K3Cu7Pt3Se2S9 [R-3m], (01-15) surface by ML-r2SCAN+rVV10 => E_surf 0.55 J/m2
Li2CdBr4 [Cmmm] by ML-DD-r2SCANH with spin-orbit coupling => predicted band gap 5.71 eV
Si0.75Ge0.25/ZnS0.1875Se0.8125, (001) orientation, at the in-plane lattice constant of Si by ML-HSE06 + SOC (remark: this method failed a lab check) => E_v(Si0.75Ge0.25) - E_v(ZnS0.1875Se0.8125) 0.82 eV
Li2FeSiS4 [Pmn21], (010) surface, from the bulk band edges by ML-r²SCAN => E_vac − E_VBM 4.97 eV
GaFeO3 [R3c], (11-20) surface, from the bulk band edges by ML-HSE => E_vac − E_VBM 8.30 eV
Sr3Ti2O7 (001)/Ca2Pt3O8 (0001) stack by ML-r2SCAN+rVV10 (remark: this method failed a lab check) => ideal work of separation (W_sep) 1.08 J/m2
SrCuZnGe2 [I-4m2] by ML-r²SCAN => formation energy per atom -0.43 eV atom⁻¹
Ca2ScWO6 [P2_1/c] by ML-r2SCAN+U (remark: without LO-TO splitting) => highest Γ-point phonon frequency 802 cm-1
CaTlO4 (11-1) surface [P2_1] by ML-RPBE => RPBE-calculated adsorption energy E_ads for OH 0.91 eV
GaSb/amorphous PrN interface by ML-r2SCAN with hybrid band edges (remark: a learned potential made the glass; this method failed a lab check; 4f levels left out) => conduction band offset (PrN minus GaSb) 0.56 eV
orthorhombic Ca2Sn, lithium dopant on a calcium site by ML-DD-RSH-CAM (remark: further charges may be stable) => (0/-) CTL above the VBM 0.00 eV
Zn0.375Cd0.625Se/MgS0.75Te0.25, (001) orientation, at the in-plane lattice constant of Zn0.625Cd0.375Se by ML-HSE06 + SOC (remark: this method failed a lab check) => E_c(MgS0.75Te0.25) - E_c(Zn0.375Cd0.625Se) 1.17 eV